Values estimated by a neural network for real and hypothetical materials (not calculations).

Formula, Symmetry, Method, Result
Zn₂Cd₃Si₅As₁₀, "P321, trigonal", ML-HSEsol, electronic permittivity 10.9
YAlN2, P21/c, ML-HSE06, electronic permittivity 5.26
ZnMgSn₂O₆, "P1, triclinic", ML-r²SCAN+U and HSE06, electronic permittivity 3.76
ScPdF₅, "C2/c, monoclinic", ML-HSE06, electronic permittivity 2.50
La2GeMoO8, I-4, ML-r2SCAN, electronic permittivity 4.28
Mg₂Al₂Sn₂O₉, "Pbcn, orthorhombic", ML-HSE06, electronic permittivity 3.23
SrAl2O4, P21/m, ML-HSE06, electronic permittivity 2.98
SrIrO(PO₄), "C2/c, monoclinic", ML-HSE06, electronic permittivity 4.60
Ca3AlP3, Pnma, ML-r2SCAN, electronic permittivity 7.57
RhAlS, P213, ML-r2SCAN, electronic permittivity 21.7
SrGa₃InThN₆, "P1, triclinic", ML-PBEsol, electronic permittivity 6.96
K3LiZn2H8, P-3m1, ML-r2SCAN, electronic permittivity by r2SCAN 2.92
KIO₃, "Pnma, orthorhombic", ML-HSE06, electronic permittivity 2.93
CuHgO₂, "Imma, orthorhombic", ML-r²SCAN+U and HSE06, electronic permittivity 5.47
RbNaBr3, Cmcm, ML-r²SCAN and r²SCAN+rVV10, electronic permittivity 3.42
Y4V3CuO14, R3, ML-HSE06, electronic permittivity 4.89
RbNaS2O7, P-1, ML-r2SCAN, electronic permittivity by r2SCAN 2.21
Zn(SbF₆)F, "Imma, orthorhombic", ML-r2SCAN, electronic permittivity 1.99
Ca3Mn4Cu8O15, P1, ML-HSE06, electronic permittivity 5.13
Zn₂Ti₃O₈, "C2/m, monoclinic", ML-r²SCANh, electronic permittivity 4.82
SrAtPtO6, P312, ML-HSE06, electronic permittivity 5.27
NaTaS3, Pnma, ML-r²SCAN and r²SCAN+rVV10, electronic permittivity 8.4
Ag₂Zn₃O₄, "P1, triclinic", ML-PBEsol+U, electronic permittivity 6.67
SmSF, "Cmme, orthorhombic", ML-HSE06, electronic permittivity 4.95